Rough figures, taken from calculations and perturbed at random

{"formula": "m-HfO2", "case": "Li_i-S_O pair", "xc": "approximate HSE", "remark": "S_O–Li_i(+5) may not be converged; a level of S_O–Li_i may be missing", "(+5/+3) CTL above the VBM [eV]": 1.62}